Machine-learning estimates, not calculations

surrogate HSE06 predicts that one Se atom in place of a host C atom in the first coordination shell of the Pd_Si substitutional defect in 4H-SiC has a binding energy (positive if they attract) (Fermi level at the valence band's top) of 0.43 eV. estimated HSE06 predicts that Hf on Zr's site next to interstitial Ni in monoclinic ZrO2 has a binding energy (positive if they attract) (between neutral defects) of 0.06 eV. estimated HSE06 gives the 1NN complex of a single O interstitial with substitutional W on the Hf site in HfO2 in Pca21 a binding energy (positive if they attract) (Fermi level at the conduction band's bottom) of -0.18 eV. ML-HSE06 predicts that substitutional barium on the gallium sublattice paired with a Cl_i interstitial in hexagonal GaN has a neutral-state association energy of 2.5 eV. surrogate HSE06 predicts that carbon replacing an aluminum atom paired with an extra, interstitial chlorine atom in wurtzite AlN in P63mc has a binding energy (positive if they attract) (C_Al(-1) + Cl_i(-1) → C_Al–Cl_i(-2)) of 2.11 eV.